Estimated by a model fitted to DFT

When substitutional Mg on the C sublattice diffusing with a C vacancy [+2] in SiC (4H) is calculated with ML-r2SCAN, the diffusion barrier is 4.89 eV.
When Co on interstitial sites, q = +1 in θ-Al2O3 is calculated with ML-predicted HSE06, the migration enthalpy is 0.27 eV.